Estimates, from a fitted model

Columns: ML-estimated thermal conductivity [W/mK]; ML-estimated volume per atom [Å³]; ML-estimated highest phonon frequency [cm⁻¹]; ML-estimated melting point [K]; ML-estimated bulk modulus B [GPa]
HfSbRh: 9.6, 20, 203, 2031, 146
Hf2Sm2O7 pyrochlore: 1.94, 13.5, 769, 2614, 175
K2GeO3: 2.52, 17.2, 791, 1267, 47.4
Rb2AgBiH6: 1.07, 18.3, 1720, 607, 17.4
Zr0.6Ti0.4CoSb: 12.1, 18.0, 270, 1787, 132
V2Sn0.5Ge0.5C: 23.1, 12.6, 657, 1932, 179
Si2Ag: 10.7, 18.1, 445, 1031, 87
GeCuF6: 3.21, 12.2, 697, 798, 24.5
Ca4LuB3O10: 2.57, 12.3, 1334, 1821, 105
Sr0.71Ce0.001F2.29: 1.66, 13.4, 500, 916, 59
ferripyrophyllite (FeSi2HO6) (#2): 5.5, 11.0, 1954, 1172, 69
Hg0.66Sr21.34I14: 0.69, 42, 133, 1187, 20.0
NaAg3Te2: 0.297, 25, 171, 1004, 36.5
Ba4AgBiO6: 0.87, 19.5, 557, 1574, 67
Se0.97Ge0.03 (#154): 1.17, 28, 269, 500, 15.0
Eu2Si2O7: 4.99, 13.0, 979, 1901, 129
K2AgHgI3Cl: 0.292, 35, 206, 663, 16.6
Ba6HfZr15ZnN26: 3.14, 14.8, 747, 2186, 138
Sr21V4Bi18: 0.91, 35, 202, 1391, 34.3
CdBiTeO: 1.28, 23, 379, 1002, 55
CdIrS3: 3.61, 18.8, 383, 1345, 95
MnAs3: 4.17, 18.7, 282, 1047, 66
YTiSb: 8.2, 23, 231, 2097, 79
K3RhS3: 1.27, 27, 403, 990, 21.7